Estimates for ideal, clean interfaces

When monoclinic Co₂Al₉(001) deposited on tetragonal trinickel phosphide (110) is calculated with estimated r2SCAN+rVV10, the work of separation is 3.1 J/m². We ran estimated r2SCAN+rVV10 on cubic bismuth iridate (100) deposited on cubic magnesium ditelluride (100) (remark: this method failed a lab check: work of separation) and found that its work of separation is 0.9 J/m².